Machine-learning estimates, not calculations

We ran ML-r2SCAN+rVV10 on the Sb(0001)–HfO2(001) (tetragonal zirconia type) interface (remark: this method failed a lab check: a work of adhesion's change between two substrates) and found that its work of separation is 0.33 J/m².
We ran ML-r2SCAN+rVV10 on the Ti5Si3(0001)/YH2(111) interface and found that its work of separation is 2.01 J/m².
We ran ML-r2SCAN+rVV10 on the SiTe2(01-11)/Na2S5(011) interface (remark: this method failed a lab check: work of separation) and found that its work of separation is 0.25 J/m².
When the Y3TaO7(110)/Rb2S3(110) interface is calculated with ML-r2SCAN+rVV10, the work of separation is 0.87 J/m².